{"formula": "In₂NaTe₄", "sg": "P222₁", "case": "neutral indium vacancy, under indium-rich conditions", "xc": "ML-r2SCAN+rVV10", "formation energy [eV]": 2.28}
{"formula": "La₀.₆Sr₀.₂₃Zr₀.₁₇O₁.₄₇ glass", "xc": "ML-r2SCAN with HSE06's shift", "remark": "a learned potential made the glass; this method failed a lab check", "predicted Tauc gap [eV]": 4.90}
{"formula": "SiGe(110)–IrSn₂ interface", "xc": "ML-DFT (r2SCAN)", "interface energy [J/m²]": 0.71}
{"formula": "CaAu3In", "sg": "Cmcm", "xc": "ML-hybrid DFT (HSE06)", "predicted band gap [eV]": 0.00}
{"formula": "Ta(110)/WSSe monolayer (Se side down) junction", "xc": "ML-r2SCAN+rVV10 with HSE06 band edges", "remark": "this method failed a lab check", "electron barrier [eV]": 0.94}
{"formula": "Cs₂GeF₆(111)/Tm₂O₂S(0001)", "xc": "ML-r2SCAN+rVV10 with HSE06 band edges", "remark": "4f levels left out", "valence offset (film less substrate) [eV]": -5.00}
{"formula": "CeN₆RuZr₃", "sg": "Cmc2₁", "case": "neutral nitrogen vacancy, under nitrogen-rich conditions", "xc": "ML-DFT (r2SCAN)", "formation energy [eV]": 1.06}
{"formula": "GaN(0001)–Rh₂P interface", "xc": "ML-DFT (r2SCAN)", "interface energy [J/m²]": 1.90}
{"formula": "H₂₉C₂₉BrN₆", "sg": "Cc", "xc": "ML-DFT (r2SCAN)", "static dielectric constant": 3.93}
{"formula": "ordered PbHf₀.₂₅Ti₀.₇₅O₃", "sg": "I4mm", "case": "temp. 300 K", "xc": "ML-DFT (r2SCAN)", "isotopically pure lattice thermal conductivity [W/(m K)]": 2.24}
{"formula": "C₁₆H₁₂BrClO₂S", "sg": "P1̄", "xc": "ML-DFT (r2SCAN)", "electronic permittivity": 3.06}
{"formula": "interface of In₀.₅Ga₀.₅As₀.₇₅P₀.₂₅ with Al₀.₃₁₂₅In₀.₆₈₇₅P, strained to ZnS₀.₁₂₅Te₀.₈₇₅ (110)", "xc": "ML-HSE06 + spin-orbit coupling", "remark": "this method failed a lab check", "hole barrier from the first layer into the second [eV]": 0.42}